Predictions of a model fitted to DFT for real and hypothetical materials

formula	space group	method	Abbe number V_d
barium magnesium platinum oxide (BaMgPt2O6)	P6_3/mcm	ML-r2SCAN shifted to the HSE06 gap	22.2
C14H26CdN2O14Mo2	P-1	ML-r2SCAN+rVV10 shifted to the HSE06 gap	21.7
lithium magnesium hydride (LiMgH3)	P-1	ML-r2SCAN shifted to the HSE06 gap	22.6
CaBi6O4(NpO4)4	P-1	ML-r2SCAN shifted to the HSE06 gap	21.1
CoPO4	Pca21	ML-r2SCAN+U shifted to the HSE06 gap	8.7
AgPO3	R3m	ML-r2SCAN shifted to the HSE06 gap	53.4
KTaSb2O6	Pa-3	ML-r2SCAN shifted to the HSE06 gap	20.3
C15H14BrN2O3V	Pc	ML-r2SCAN+rVV10 shifted to the HSE06 gap	14.8
ordered Sr0.5Ca0.5VSiHO4	P3	ML-r2SCAN+U shifted to the HSE06 gap	25.6
VZn3Fe2Ag3F18	P1	ML-r2SCAN shifted to the HSE06 gap	21.5
CsMgBO3	P2_13	ML-r2SCAN shifted to the HSE06 gap	62.7
SrGe2O5	C2/c	ML-r2SCAN shifted to the HSE06 gap	47.4
B17H12Cl2N2O2Pb	P-1	ML-r2SCAN+rVV10 shifted to the HSE06 gap	27.5
Cs4Rb2Tl3Sn6F21	P42_12	ML-r2SCAN shifted to the HSE06 gap	17.4
barium mercury protactinium oxide (Ba3HgPa2O9)	P-3m1	ML-r2SCAN shifted to the HSE06 gap	34.0
C19H14O3	P-1	ML-r2SCAN+rVV10 shifted to the HSE06 gap	13.9
aluminum magnesium molybdenum fluoride (AlMgMoF6)	Cmcm	ML-r2SCAN+U shifted to the HSE06 gap	45.1
RbTaOBr4	P-3c1	ML-r2SCAN+rVV10 shifted to the HSE06 gap	10.3
C10H16Cl2N4O8	P-1	ML-r2SCAN+rVV10 shifted to the HSE06 gap	42.7
platinum indium selenide (PtIn2Se5)	C2/c	ML-r2SCAN+rVV10 shifted to the HSE06 gap	7.1
Co16H13N3O4S2	P-1	ML-r2SCAN+rVV10 shifted to the HSE06 gap	8.3
potassium rubidium beryllium sulfide (KRb3BeS3)	P2_1	ML-r2SCAN+rVV10 shifted to the HSE06 gap	20.4
TlCoSeO4	P21/c	ML-r2SCAN+U shifted to the HSE06 gap	26.0
Sr3Bi4Sb2O18	P3m1	ML-r2SCAN+rVV10 shifted to the HSE06 gap	16.2
Cs4SiS4	P4_2/nmc	ML-r2SCAN+rVV10 shifted to the HSE06 gap	23.1
sodium titanium oxide (Na2TiO3)	P-1	ML-r2SCAN shifted to the HSE06 gap	33.9
potassium lithium platinum fluoride (K3Li2PtF9)	P-3m1	ML-r2SCAN shifted to the HSE06 gap	58.4
KC4N3	P-1	ML-r2SCAN shifted to the HSE06 gap	29.4
β-ThCl4	-	ML-r2SCAN+rVV10 shifted to the HSE06 gap	34.9
Zn(NO3)2	P-3m1	ML-r2SCAN+rVV10 shifted to the HSE06 gap	36.1
RbBi3TeSe3Br2	P2	ML-r2SCAN shifted to the HSE06 gap + SOC	4.92
La3Ti2O4N3	P1	ML-r2SCAN shifted to the HSE06 gap	11.9